crystal  symmetry  system  method  remark  result
triclinic C8H10BaN4O8  P-1, triclinic  -  ML-r2SCAN+rVV10  -  hole effective mass 13.8 m₀
Be dissolved in Cu at 550 K  -  -  ML-r2SCAN meta-GGA  -  Gibbs energy of GB segregation -0.40 eV
Ni2P/ZnO(10-10) interface  -  -  ML-r2SCAN meta-GGA  -  areal energy density of the interface 1.16 J/m^2
face-centered cubic Au  -  dilute limit of Rh doping  ML-r2SCAN meta-GGA  -  dissolution energy from the elemental solute 0.53 eV
Zr4CuSnC2  P-6m2  -  ML-r2SCAN meta-GGA  -  bulk modulus B0 137 GPa
trigonal Y2Hf4Sc3N7  P-31m, trigonal  (11-22)-oriented surface  ML-r2SCAN meta-GGA  -  specific surface energy 1.67 J/m^2
a-Hf0.5Sc0.5O1.5N0.17 deposited on InGaSb2  -  -  ML-r2SCAN with hybrid band edges  a learned potential made the glass; this method failed a lab check  conduction band offset ΔEc (positive if lower in InGaSb2) 2.73 eV
rhombohedral Ti8C5(01-12)/cubic YP(100)  -  -  ML-r2SCAN+rVV10  this method failed a lab check  separation work 1.98 J/m^2
monoclinic ordered Mg0.25Zn0.75F2  Cm, monoclinic  -  ML-r2SCAN meta-GGA  -  modulus of rigidity 24.9 GPa
Co6Zn5Ge  P2/m  (10-1) surface  ML-r2SCAN meta-GGA  -  H adsorption energy (r2SCAN) -0.66 eV
junction between In0.9375Al0.0625As and AlP0.4375Sb0.5625, pseudomorphic on AlAs0.125Sb0.875(001)  -  -  ML-HSE06 with spin–orbit coupling  this method failed a lab check  valence band offset ΔEv (positive if lower in AlP0.4375Sb0.5625) -0.06 eV
amorphous Si54B46 oxynitride with 28% N  -  -  ML-r2SCAN with HSE06's shift  a learned potential made the glass; this method failed a lab check  estimated Tauc gap 5.49 eV